# Estimates from a network trained on simulations for real and hypothetical materials

ML-r²SCAN with HSE06's shift run on amorphous Ga51Se41Te8 (remark: a learned potential made the glass; this method failed a lab check) finished: predicted optical band gap (Tauc) = 1.38 eV
ML-r²SCAN with HSE06's shift run on amorphous Ta34Se24S42 (remark: a learned potential made the glass; this method failed a lab check) finished: predicted optical band gap (Tauc) = 2.20 eV
ML-r²SCAN with HSE06's shift run on SiYOx glass (Si:Y = 92:8) (remark: a learned potential made the glass; this method failed a lab check) finished: predicted optical band gap (Tauc) = 6.94 eV
ML-r²SCAN with HSE06's shift run on Ge–As–Se glass (26 at.% Ge, 36 at.% As and 38 at.% Se) (remark: a learned potential made the glass; this method failed a lab check) finished: predicted optical band gap (Tauc) = 1.10 eV